Formula, Symmetry, System, Theory, Remark, Result
rhombohedral Ba4AuBi2, "R-3m, no. 166", (01-12)-oriented surface, ML-r2SCAN+rVV10, -, WF 2.33 eV
amorphous N69Ti24Si7 oxide, -, -, ML-r2SCAN+rVV10, a learned potential made the glass, ΔEf -1.74 eV/atom
interface of Ge0.75Si0.25 with Ge0.34375Sn0.65625 (substrate: AlAs0.5P0.5(110)), -, -, ML-HSE06 with spin–orbit coupling, this method failed a lab check, CBO (Sn0.65625Ge0.34375 relative to Si0.25Ge0.75) -0.51 eV
"a-SiO2/a-HfO2 interface with Sr–Zr oxide interlayer (cation ratio 50:50, total cation dose 10.9×10¹⁴ cm⁻²)", -, -, ML-r2SCAN, a learned potential made the glass; this method failed a lab check; the HfO2 is largely crystalline, threshold voltage shift ΔVth -0.695 V